Estimates, from a fitted model

scandium gallium nitride (Sc$_{0.65}$Ga$_{0.35}$N)'s ML-estimated elastic constant C13 is 90 GPa.